These calculated values have been blurred a little, so none is exact.

Estimated substitutional impurity energy on the silicon site in the bulk region of Si$_{0.75}$Ge$_{0.25}$, referenced to the principal interface site for N in place of Ge or Si at the interface of Si0.75Ge0.25 on Si(110) (1.19×10¹⁴ per cm²) (remark: another sort of site lies lower; the alloy is an ordered stand-in) (approximate DFT (r2SCAN)): 0.13 eV.
Method: approximate hybrid DFT (HSE06); property: substitutional impurity energy in the bulk of the silicon, referenced to the principal interfacial site; structure: the Si/Si$_{0.75}$Ge$_{0.25}$(001) heterostructure with Bi replacing an interfacial Ge or Si atom (1.66×10¹⁴ per cm²) (remark: the alloy is an ordered stand-in); value: 0.01 eV.
Modelling Be replacing Ge or Si at the interface between Si$_{0.75}$Ge$_{0.25}$ and the Si(110) substrate (1.19×10¹⁴ per cm²) (remark: the alloy is an ordered stand-in) with approximate DFT (r2SCAN), one finds that the E(Si site, 3rd atomic layer of Si) − E(main interface site) is 0.28 eV.
We report the approximate DFT (r2SCAN) substitutional impurity energy on the aluminum site in the bulk region of Al$_{0.5}$Ga$_{0.5}$As, referenced to the principal interface site for Cd in place of Al or Ga at the interface of Al0.5Ga0.5As on GaAs(001) (1.56×10¹⁴ per cm²) as 0.02 eV.
Approximate hybrid DFT (HSE06) | Te_Ge or Te_Si at the Ge/Si(110) interface (1.59×10¹⁴ per cm²) | substitutional impurity energy in the bulk of the germanium, referenced to the principal interfacial site | about -0.06 eV
The approximate DFT (r2SCAN) energy change on moving the impurity from the main interface site to the Si site in the first atomic layer of Si$_{0.75}$Ge$_{0.25}$ for In replacing Ge or Si at the interface between Si$_{0.75}$Ge$_{0.25}$ and the Si(110) substrate (1.19×10¹⁴ per cm²) (remark: the alloy is an ordered stand-in) is 0.1 eV.
The energy of an interstitial in bulk Si$_{0.75}$Ge$_{0.25}$ relative to the main interface site obtained with approximate hybrid DFT (HSE06) for the Si$_{0.75}$Ge$_{0.25}$/Si(001) interface containing Cl interstitials (1.69×10¹⁴ per cm²) (remark: the alloy is an ordered stand-in) is about 0.04 eV.
Q: What is the approximate DFT (r2SCAN) substitutional impurity energy in the bulk of the silicon, referenced to the principal interfacial site for P in place of Ge or Si at the interface of Ge on Si(111) (1.95×10¹⁴ per cm²)? A: about 0.0 eV.
The approximate DFT (r2SCAN) value of the substitutional impurity energy on the gallium site in the bulk region of GaAs, referenced to the principal interface site for Mn_Ga or Mn_In at the In$_{0.25}$Ga$_{0.75}$As/GaAs(001) interface (1.56×10¹⁴ per cm²) is about 0.2 eV.
According to approximate DFT (r2SCAN), the energy difference ΔE for Ge-site substitution in the first Ge atomic layer, measured from the main interface site for P_Ge or P_Si at the Ge/Si(110) interface (1.59×10¹⁴ per cm²) equals 0.1 eV.
Here the substitutional impurity energy on the nitrogen site in the bulk region of Al$_{0.25}$Ga$_{0.75}$N, referenced to the principal interface site for bismuth occupying the nitrogen site at the boundary between the Al$_{0.25}$Ga$_{0.75}$N layer and the underlying GaN(0001) (2.85×10¹⁴ per cm²) is given by approximate hybrid DFT (HSE06) as 0.4 eV.
For Cu as an interstitial at the interface of Si0.5Ge0.5 on Ge(001) (1.55×10¹⁴ per cm²) (remark: another sort of site lies lower; the alloy is an ordered stand-in), the energy change on moving from the main interface site to an interstitial site in the interface at the approximate hybrid DFT (HSE06) level of theory is about -0.03 eV.
In this work, the energy of an interstitial in bulk Si$_{0.75}$Ge$_{0.25}$ relative to the main interface site for the Br interstitial at the interface between the Si layer and the underlying Si$_{0.75}$Ge$_{0.25}$(001) (1.66×10¹⁴ per cm²) (remark: the alloy is an ordered stand-in) at the approximate DFT (r2SCAN) level is about -0.04 eV.
Within approximate DFT (r2SCAN), the energy change on moving from the main interface site to an interstitial site in the interface for the Li interstitial at the interface between the Si layer and the underlying Si$_{0.75}$Ge$_{0.25}$(001) (1.66×10¹⁴ per cm²) (remark: the alloy is an ordered stand-in) comes to about 0.0 eV.
Entry for arsenic occupying the nitrogen site at the boundary between the Al$_{0.25}$Ga$_{0.75}$N layer and the underlying GaN(0001) (2.85×10¹⁴ per cm²): approximate hybrid DFT (HSE06) substitutional impurity energy on the nitrogen site in the bulk region of GaN, referenced to the principal interface site = about 0.07 eV.
